Estimates, from a fitted model

Columns: ML-estimated transverse velocity [km/s]; ML-estimated Debye temperature [K]
In7FeO12: 3.1 428
NdPS: 3.0 341
FePSe: 4.4 583
Ce2Pt3Si6: 2.7 321
Ba0.92Ni4Sb9.3Sn2.7: 2.4 254
In2Ga4GeTe2S9: 2.2 241
ErPtBi: 2.0 207
RbErTe2: 1.8 175